Surrogate-model predictions

Within ML-predicted HSE06, the Nb-on-Zn substitution paired with Si on the Ga sublattice at nearest-neighbour distance in crystalline InGaZnO4, with Ga and Zn ordered in rows is found to have a binding energy (positive if they attract) (Nb_Zn(+2) + Si_Ga(+1) → Nb_Zn–Si_Ga(+3)) of -0.48 eV.
P on O's site next to a vacancy of O in HfZrO4 (Pc) (an ordered alloy) was studied in estimated HSE06, where its binding energy (positive if they attract) (P_O(+5) + v_O(+2) → P_O–v_O(+7)) equals -0.47 eV.
Within surrogate HSE06, the Ga_i-Ni_i complex in wurtzite GaN (P63mc) is found to have a binding energy for all-neutral constituents of 0.76 eV.
The V_Sc defect immediately neighbouring the V_Sc defect in cubic Sc2O3 was studied in ML-HSE06, where its binding energy in the neutral charge state equals 1.58 eV.
Within ML-estimated HSE06, the Cu interstitial and I on the O sublattice on neighbouring sites in m-HfO2 is found to have a binding energy (positive if they attract) (I_O(+1) + Cu_i(-1) → I_O–Cu_i(0)) of 1.1 eV.
Within surrogate HSE06, C on O's site next to interstitial Be in bixbyite In2O3 is found to have a binding energy of the neutral pair of 1.23 eV.